Learned estimates of DFT results for known or invented materials.

ZrO$_2$ with an In$_3$Pd metal gate
functional: ML-r²SCAN
remark: a learned potential made the glass
unrelaxed work of separation: 0.43 J/m²

HfO$_2$ with a crystalline VN metal gate
functional: ML-r²SCAN
remark: a learned potential made the glass
unrelaxed work of separation: 1.80 J/m²